AsCu2SSeTe (Pnma); ML-r2SCAN meta-GGA; static dielectric constant κ: 15.9